We used a machine-learned model to estimate what the named method would give for every value below; these are not calculations or measurements. Some random noise has been added.

The interfacial segregation energy for the Zn_i defect at the interface of VCoSi on silicon(111) (remark: an idealized interface), according to ML-r2SCAN, is -1.4 eV.
Next is an interface between rhodium germanide and silicon(100) containing the Ru_i defect (remark: an idealized interface), where ML-r2SCAN puts the segregation energy (negative when the best interface site is more stable than a site inside the semiconductor) at -2.17 eV.
For N at a site normally held by Si at the boundary between silicon(110) and a film of nickel monoaluminide (CsCl type) (remark: an idealized interface), ML-r2SCAN gives the interface segregation energy (lowest-energy interface site minus semiconductor bulk site) as -2.1 eV.
Evaluating the segregation energy per atom (most stable interface position minus a position inside the semiconductor) for interstitial Na at the junction of aluminum and silicon(110) (remark: an idealized interface) with ML-r2SCAN gives about -1.75 eV.
In the case of the strontium (fcc)/silicon(111) heterointerface hosting the Nb interstitial (remark: an idealized interface), the dopant segregation energy from ML-r2SCAN is about -0.77 eV.
With exchange and correlation described by ML-r2SCAN, the interface segregation energy (lowest-energy interface site minus semiconductor bulk site) for the Pd_i defect at the buried interface of thallium (hcp)-covered germanium(100) (remark: an idealized interface) is -1.4 eV.
Modelling a substitutional Se atom at the interface of iridium monosilicide on SiGe(100) (remark: an idealized interface) with ML-r2SCAN, one finds that the interface segregation energy is -2.2 eV.
